Neural-network predictions for materials that may not exist (not first-principles results).

crystal & space group & theory & elastic tensor component C66 [GPa] \\
\hline
Ta2Se3 & P2_1/m, #11 & ML-r2SCAN+rVV10 & 43 \\
LaY3Al4Si5AgRh & I4mm, #107 & ML-r2SCAN meta-GGA & 62 \\
Sc4AsP2 & Cmcm & ML-r2SCAN+rVV10 & 75 \\
CaSb2Te3 & Immm, #71 & ML-r2SCAN+rVV10 & 17 \\